## amorphous Y68N14H18 (2.318 g/cm3)
ML-r2SCAN+rVV10 results
remark: a learned potential made the glass
elastic modulus: 63 GPa

## amorphous 58GeO2-42CaO (mol%)
ML-r2SCAN+rVV10 results
remark: a learned potential made the glass
elastic modulus: 69 GPa